ErSi/ZnTe(110) contact / ML-r2SCAN / interfacial energy γ -0.12 J m-2
IrSn/InAlAs2(110) contact / ML-r2SCAN / interfacial energy γ 0.71 J m-2